Machine-learning estimates, not calculations

With ML-HSE06, we obtain for a defect pair of substitutional C on the Al site and substitutional Na on the Al site in α-alumina (space group #167) a binding energy (positive if they attract) (C_Al(+1) + Na_Al(-2) → C_Al–Na_Al(-1)) of 1.74 eV.
With ML-HSE06, we obtain for a defect pair of substitutional Ca on the Hf site and C in an interstitial position in monoclinic hafnium oxide (space group #14) a binding energy (positive if they attract) (between neutral defects) of 5.16 eV.
With ML-predicted HSE06, we obtain for a defect pair of substitutional K on the Si site and substitutional Sb on the Si site in α-quartz silica a binding energy (positive if they attract) (K_Si(-3) + Sb_Si(0) → K_Si–Sb_Si(-3)) of 0.48 eV.
Calculations on a defect pair of substitutional Ga on the Al site and Cr in an interstitial position in aluminum nitride with estimated HSE06 yield a binding energy (positive if they attract) (Ga_Al(0) + Cr_i(-1) → Ga_Al–Cr_i(-1)) of 0.34 eV.
With ML-estimated HSE06, we obtain for a defect pair of substitutional Ca on the Ga site and substitutional Re on the Ga site in gallium nitride a binding energy (positive if they attract) (Fermi level at the valence band's top) of 1.03 eV.
With estimated HSE06, we obtain for a defect pair of substitutional P on the Si site and Na in an interstitial position in 4H-silicon carbide a binding energy (positive if they attract) (P_Si(+1) + Na_i(+1) + 2 e⁻ → P_Si–Na_i(0)) of 0.29 eV.
Calculations on a defect pair of a monovacancy and Cu in an interstitial position in silicon with ML-predicted HSE06 yield a binding energy (positive if they attract) (v_Si(0) + Cu_i(+1) → v_Si–Cu_i(+1)) of 1.22 eV.
Calculations on Sc on Hf's site next to Ti on Zr's site in HfZrO4 (space group Pc) (an ordered alloy) with estimated HSE06 yield a binding energy (positive if they attract) (Sc_Hf(+1) + Ti_Zr(+1) → Sc_Hf–Ti_Zr(+2)) of 0.07 eV.
With ML-HSE06, we obtain for a defect pair of a missing Sn atom and Ni in an interstitial position in cassiterite (tin dioxide) a binding energy (positive if they attract) (Fermi level at the conduction band's bottom) of 4.31 eV.
With surrogate HSE06, we obtain for a defect pair of substitutional Zr on the Mg site and a missing O atom in magnesium oxide a binding energy (positive if they attract) (Zr_Mg(0) + v_O(0) + e⁻ → Zr_Mg–v_O(-1)) of 1.02 eV.
Calculations on a defect pair of substitutional S on the P site and Ni in an interstitial position in gallium phosphide with surrogate HSE06 yield a binding energy (positive if they attract) (S_P(+1) + Ni_i(+1) → S_P–Ni_i(+2)) of -0.48 eV.
With estimated HSE06, we obtain for a defect pair of substitutional Na on the Ga site and K in an interstitial position in β-gallium oxide a binding energy (positive if they attract) (Na_Ga(-1) + K_i(+1) → Na_Ga–K_i(0)) of 0.91 eV.
With ML-HSE06, we obtain for a defect pair of substitutional As on the In site and substitutional Y on the In site in indium phosphide a binding energy (positive if they attract) (between neutral defects) of 0.22 eV.